Machine-learning estimates, not calculations

estimated r²SCAN+rVV10 gives a hexagonal MoTe2(0001)/Ba2NF(01-12) stack an ideal work of separation (W_sep) of 0.4 J/m2.
estimated r²SCAN+rVV10 predicts that an Au(111)/TiTc(100) stack has an ideal work of separation (W_sep) of 3.7 J/m2.
estimated r²SCAN+rVV10 gives a Tb2O2Te(101)/Sr2NBr(0001) stack an ideal work of separation (W_sep) of 0.4 J/m2.
estimated r²SCAN+rVV10 gives a MoGe2(101)/tetragonal MoO2(001) stack an ideal work of separation (W_sep) of 2.1 J/m2.
estimated r²SCAN+rVV10 predicts that a NbAs(001)/LaMg2(100) stack has an ideal work of separation (W_sep) of 2.9 J/m2.
estimated r²SCAN+rVV10 predicts that I41/amd Sn(100) on Fd-3m Si(100) (remark: this method failed a lab check: work of separation) has an ideal work of separation (W_sep) of 1.5 J/m2.
estimated r²SCAN+rVV10 predicts that a Ni(111)/CaZnF4(112) stack (remark: this method failed a lab check: work of separation) has an ideal work of separation (W_sep) of 0.9 J/m2.
estimated r²SCAN+rVV10 gives an InF3(10-14)/Ta3N5(001) stack an ideal work of separation (W_sep) of 1.7 J/m2.